Formula  Space group  Method  Elastic constant (C44) [GPa]
BaRh2As9  C2/c  ML-DFT (r2SCAN)  53.5
protactinium(V) oxide  C2/c, no. 15  ML-DFT (r2SCAN)  49.3
Rh2Al  R3, no. 146  ML-DFT (r2SCAN)  81.0
Sr4MgAlIn2Ga8  Amm2, no. 38  ML-DFT (r2SCAN)  28.7
sodium rhodanide  Pnma, no. 62  ML-DFT (r2SCAN)  9.1
Nb3MoTe4  P-43m  ML-r2SCAN+rVV10  28.3
Sr2MgPt4Cr3  P-4m2, no. 115  ML-DFT (r2SCAN)  41.3
La4Mn4V3Si8  R-3m  ML-DFT (r2SCAN)  64.9
LuCu4Be  P-6m2, no. 187  ML-DFT (r2SCAN)  52.6
NbRhPdLi  I-4m2, no. 119  ML-DFT (r2SCAN)  84.7
SiBi2S  P21/m, no. 11  ML-r2SCAN+rVV10  9.3
U2Sc2Zn  P4, no. 75  ML-DFT (r2SCAN)  50.1
Sr10Fe2Cu9Si12Ni3Ir4  P4/nmm  ML-DFT (r2SCAN)  39.3
YPd7Ge2  I4/mmm  ML-DFT (r2SCAN)  47.9
Na4Li2Al2Te2C33  R-3m, no. 166  ML-DFT (r2SCAN)  12.0
La2Au8As  Amm2  ML-DFT (r2SCAN)  20.7
CaAl8Fe6SiNi  P1, no. 1  ML-DFT (r2SCAN)  76.4
K3Al(CN)6  P21/c  ML-DFT (r2SCAN)  6.3
Ca3Pt6As2  P4mm  ML-DFT (r2SCAN)  43.0
La6S5  C2/m, no. 12  ML-DFT (r2SCAN)  45.3
LaPd2CuGa2  Cmmm, no. 65  ML-DFT (r2SCAN)  40.1
Zn2CuSn  P4/mmm, no. 123  ML-DFT (r2SCAN)  17.0
CaCuZn  Pnma, no. 62  ML-DFT (r2SCAN)  30.8
Ca2AgPt3Si4  P-1, no. 2  ML-DFT (r2SCAN)  51.7